Predictions of a model fitted to DFT.

Compound, Symmetry, Theory, Formation energy per atom including spin-orbit coupling [eV atom⁻¹]
ZrTcO4, "I4_1md, #109", ML-r²SCAN, -2.64
HgGeS, "Pmn2_1, #31", ML-r2SCAN+rVV10, -0.11